* orthorhombic Ge₂Se₅ [Aea2]: ML-r2SCAN+rVV10 CBM effective mass 0.77 mₑ
* monoclinic Bi₃Hf₂GdRb₄S₁₂ [P2₁/c]: ML-r2SCAN+rVV10 CBM effective mass 0.68 mₑ
* hexagonal LiClO₄·3H₂O [P6₃mc]: ML-r2SCAN+rVV10 CBM effective mass 0.62 mₑ
* orthorhombic C₂₀H₂₄N₄O₈ [P222₁]: ML-HSE06 with spin-orbit coupling where it matters, over all directions CBM effective mass 4.6 mₑ